{"compound": "Ta4CoFe", "space_group": "P4/mmm", "method": "ML-r2SCAN", "bulk modulus [GPa]": 213}
{"compound": "F12P2Sb4Sr9", "space_group": "#21", "method": "ML-r2SCAN", "bulk modulus [GPa]": 51}